Estimates from a network trained on simulations for materials that may not exist (not calculations)

With ML-HSE06, we obtain for the point defect O_{i} in cubic Cu3Ti3O8 (P4_332, no. 212) (remark: further charges may be stable) a transition level above valence band (+1/0) of 0.45 eV.
Calculations on the point defect Cl_{O} in monoclinic InVO4 (indium vanadate) (P2/c, no. 13) with ML-HSE06 (remark: further charges may be stable) yield a transition level above valence band (+1/0) of 2.19 eV.
Calculations on the point defect N_{O} in rhombohedral Lu3ScO6 (R-3, no. 148) with ML-r²SCAN with HSE06 band edges (remark: further charges may be stable) yield a transition level above valence band (+1/0) of 1.58 eV.
Calculations on the point defect Ti_{Al} in orthorhombic Sr3AlP3 (Cmce, no. 64) with ML-DD-RSH-CAM (remark: further charges may be stable) yield a transition level above valence band (+1/0) of 1.21 eV.
With ML-HSE06, we obtain for the point defect V_{Sb} in tetragonal KIn2SbSe2 (I-4m2, no. 119) (remark: further charges may be stable) a transition level above valence band (+1/0) of 0.66 eV.
With ML-HSE06, we obtain for the point defect Au_{Zn} in triclinic CuZn3InS5 (P1, no. 1) (remark: further charges may be stable) a transition level above valence band (+1/0) of 0.08 eV.
With ML-r²SCAN+rVV10 with HSE06 band edges, we obtain for the point defect Li_{i} in rhombohedral ordered InAs0.5P0.5 (R3m, no. 160) (remark: further charges may be stable) a transition level above valence band (+1/0) of 0.86 eV.
Calculations on the point defect C_{i} in orthorhombic Na2C2 (sodium carbide) (Immm, no. 71) with ML-HSE06 (remark: further charges may be stable) yield a transition level above valence band (+1/0) of 2.50 eV.
Calculations on the point defect Fe_{Zn} in orthorhombic Zn2TaN3 (Cmc2_1, no. 36) with ML-HSE06 (remark: further charges may be stable) yield a transition level above valence band (+1/0) of 1.77 eV.
With ML-r²SCAN+rVV10 with HSE06 band edges, we obtain for the point defect Po_{Se} in orthorhombic Sr2GaAlSe5 (Cmc2_1, no. 36) (remark: further charges may be stable) a transition level above valence band (+1/0) of 0.80 eV.
With ML-HSE06, we obtain for N on O's site in Na4GeO4 (P-1) (remark: further charges may be stable) a transition level above valence band (+1/0) of 1.26 eV.
Calculations on the point defect S_{F} in trigonal potassium fluorogermanate with ML-HSE06 (remark: further charges may be stable) yield a transition level above valence band (+1/0) of 3.63 eV.
With ML-HSE06, we obtain for the point defect O_{As} in orthorhombic Be2MgAs2 (Cmc2_1, no. 36) (remark: further charges may be stable) a transition level above valence band (+1/0) of 1.20 eV.
With ML-r²SCAN with HSE06 band edges, we obtain for the point defect Si_{Ga} in rhombohedral Zn3InGaO6 (R3m, no. 160) (remark: further charges may be stable) a transition level above valence band (+1/0) of 2.76 eV.
With ML-DD-RSH-CAM, we obtain for S vacancy in Fe2ScSbS5 (P1) (remark: further charges may be stable) a transition level above valence band (+1/0) of 1.09 eV.
With ML-r²SCAN with HSE06 band edges, we obtain for Sc vacancy in ScGaN2 (Pmn21) (remark: further charges may be stable) a transition level above valence band (+1/0) of 1.17 eV.
Calculations on the point defect N_{O} in orthorhombic La2NbO6 (Pmn2_1, no. 31) with ML-HSE06 (remark: further charges may be stable) yield a transition level above valence band (+1/0) of 1.16 eV.
With ML-r²SCAN with HSE06 band edges, we obtain for the point defect V_{N} in orthorhombic Zn2GaTaN4 (Pmn2_1, no. 31) (remark: further charges may be stable) a transition level above valence band (+1/0) of 2.71 eV.
With ML-HSE06, we obtain for the point defect V_{O} in monoclinic O4C (Cm, no. 8) (remark: further charges may be stable) a transition level above valence band (+1/0) of 0.89 eV.
With ML-DD-RSH-CAM, we obtain for the point defect S_{O} in triclinic Ca4P6O19 (P-1, no. 2) (remark: further charges may be stable) a transition level above valence band (+1/0) of 2.83 eV.
With ML-r²SCAN+rVV10 with HSE06 band edges, we obtain for Li on Mg's site in Mg4Te3S (Pmn21) (remark: further charges may be stable) a transition level above valence band (+1/0) of 0.40 eV.
With ML-DD-RSH-CAM, we obtain for the point defect V_{F} in rhombohedral YOF (yttrium oxyfluoride) (R-3m, no. 166) (remark: further charges may be stable) a transition level above valence band (+1/0) of 6.51 eV.
Calculations on the point defect V_{O} in cubic Zn6TiO8 (Fm-3m, no. 225) with ML-DD-RSH-CAM (remark: further charges may be stable) yield a transition level above valence band (+1/0) of 3.61 eV.
Calculations on the point defect H_{i} in monoclinic Ag2ZnIn2S5 (Cm, no. 8) with ML-r²SCAN with HSE06 band edges (remark: further charges may be stable) yield a transition level above valence band (+1/0) of 1.22 eV.
Calculations on the point defect Se_{As} in cubic ordered InAs0.75P0.25 (P-43m, no. 215) with ML-HSE06 (remark: further charges may be stable) yield a transition level above valence band (+1/0) of 0.68 eV.
With ML-HSE06, we obtain for the point defect N_{O} in tetragonal Ba3Zr2O7 (I4/mmm, no. 139) (remark: further charges may be stable) a transition level above valence band (+1/0) of 1.60 eV.
Calculations on W on S's site in Zn2WO4(SO3) (P21) with ML-HSE06 (remark: further charges may be stable) yield a transition level above valence band (+1/0) of 3.69 eV.
Calculations on the point defect Li_{i} in monoclinic SiB5C (C2/m, no. 12) with ML-r²SCAN with HSE06 band edges (remark: further charges may be stable) yield a transition level above valence band (+1/0) of 2.55 eV.
Calculations on the point defect As_{F} in tetragonal BaZnAsF (P4/nmm, no. 129) with ML-HSE06 (remark: further charges may be stable) yield a transition level above valence band (+1/0) of 0.48 eV.
With ML-HSE06, we obtain for Cl on S's site in SrS (Fm-3m) (remark: further charges may be stable) a transition level above valence band (+1/0) of 3.45 eV.
Calculations on the point defect Mg_{Y} in orthorhombic YB3O6 (yttrium metaborate) (Ibam, no. 72) with ML-HSE06 (remark: further charges may be stable) yield a transition level above valence band (+1/0) of 0.31 eV.
Calculations on the point defect Mg_{La} in tetragonal LaOF (lanthanum oxyfluoride) (P4/nmm, no. 129) with ML-HSE06 (remark: further charges may be stable) yield a transition level above valence band (+1/0) of 0.84 eV.